However they are worded, all statements below give machine-learned estimates of the named method's results, not calculations or measurements. Some random noise has been added.

When Sc(0001) deposited over an amount of O equivalent to 0.21 ML on W2C(111) (ζ-Fe2N structure) (remark: this method has passed no lab check, and failed one on pairs that react) is treated with estimated r2SCAN+rVV10, the relaxed work of separation is 3.7 J/m².
Evaluating the film-substrate work of separation (including relaxation, with the impurity remaining on the surface where it is more stable) for the NiAl(110)/TaN(11-20) (ε-TaN structure) stack with 13.4 atoms of Cl per square nanometre between the layers (remark: not checked against measurements) with estimated r2SCAN gives 0.84 J/m2.
At the estimated r2SCAN+rVV10 level, the relaxed interfacial work of separation for the CuAu(101)/TiSi(210) (FeB structure) interface with a sheet density of 3.4e14 F atoms per cm² (remark: this method has passed no lab check, and failed one on pairs that react) is 1.4 J/m2.
As for the Sb(0001)/Hf-ended aluminium diboride-type HfB2(0001) boundary decorated with 1 ML of S (remark: this method has passed no lab check, and failed one on pairs that react), the relaxed separation energy per unit area with estimated r2SCAN+rVV10 comes out at 0.5 J/m2.
Estimated r2SCAN+rVV10 puts the relaxed work of separation (impurity left on the energetically preferred surface) for ζ-Fe2N-type V2C(111) covered first with a sheet density of 9.7e14 H atoms per cm² and then with Sr(111) (remark: this method has passed no lab check, and failed one on pairs that react) at 1.92 J/m2.
Estimated r2SCAN relaxed work of adhesion for CuPd(110) deposited over 5.5e14 atoms/cm² of S on Sr-ended SrVO3(001) (cubic perovskite structure) (remark: not checked against measurements): 0.81 J/m2.
Entry for bixbyite-type In2O3(110) coated with Ni(001), with 9.6 atoms of F per square nanometre at the boundary (remark: not checked against measurements): estimated r2SCAN relaxed work of separation (cost per unit area of detaching the film, with the impurity on the more favourable face) = about 0.6 J/m².
With exchange and correlation described by estimated r2SCAN, the work of separation (relaxed separated slabs minus the joined interface, per unit area, with the impurity on its preferred side) for the Cu(111)/RhSi(001) (FeSi structure) boundary decorated with an amount of N equivalent to 0.47 ML (remark: not checked against measurements) is 1.1 J/m2.
We report the estimated r2SCAN+rVV10 separation energy per unit area (after relaxation, impurity kept on the side that minimizes the energy) for Ce(001) deposited over O at 1 monolayer coverage on C40-type TaSi2(10-11) (remark: this method has passed no lab check, and failed one on pairs that react) as about 1.4 J/m2.
With exchange and correlation described by estimated r2SCAN+rVV10, the work of separation for the CuPd(110)/β-YF3-type YF3(001) boundary decorated with 9.2e14 Mg atoms per square centimetre (remark: this method failed a lab check: a work of adhesion's change between two substrates) is 1.18 J/m².
Result for the Mo(110)/tetragonal zirconia-type HfO2(101) junction incorporating an amount of O equivalent to 0.56 ML (remark: this method failed a lab check: a work of adhesion's change between two substrates), estimated r2SCAN+rVV10 level, relaxed separation work: about 1.8 J/m².
For the In(101)/scheelite-type BaWO4(001) interface with Ti impurities at 1.0e15 cm⁻² (remark: this method failed a lab check: a work of adhesion's change between two substrates), the relaxed separation work at the estimated r2SCAN+rVV10 level of theory is 1.43 J/m².
Going by estimated r2SCAN, the work of separation (relaxed, with the impurity staying on whichever surface gives the lower energy) for an overlayer of Ir(111) on O-ended PtCoO2(0001) (delafossite structure) with H at 0.57 monolayer coverage at the buried interface (remark: not checked against measurements) should be 0.3 J/m².
The entry for Al3Sc(111) in contact with Al-ended 211 MAX-type Ta2AlC(0001) across an interface containing O impurities at 5.7e14 cm⁻² (remark: this method has passed no lab check, and failed one on pairs that react) records the estimated r2SCAN+rVV10 relaxed work of separation (impurity left on the energetically preferred surface) as about 1.8 J/m2.
The table lists the estimated r2SCAN+rVV10 relaxed work of separation for a layer of Zn(0001) on a substrate of NbB(111) (CrB structure) with 0.43 ML of N sandwiched between them (remark: this method has passed no lab check, and failed one on pairs that react) as about 1.3 J/m².
In the case of the Ag(111)/Ta-ended TaN(0001) (tungsten carbide structure) junction incorporating C at 1/4 monolayer coverage (remark: this method has passed no lab check, and failed one on pairs that react), the relaxed film-substrate work of separation from estimated r2SCAN+rVV10 is 2.48 J/m2.
Within estimated r2SCAN+rVV10, the work of separation (relaxed, with the impurity staying on whichever surface gives the lower energy) for Au(001) on MgGa2O4(001) (spinel structure) with 0.25 ML of Cl trapped beneath the film (remark: this method failed a lab check: a work of adhesion's change between two substrates) comes to 0.8 J/m2.
